Learned estimates of DFT results for materials that may not exist (not calculations).

When R-3m Th3N4(0001) on R-3c Ga2O3(0001) is calculated with ML-r2SCAN+rVV10 with HSE06 band edges, the band offset VBM(film) − VBM(substrate) is 2.97 eV.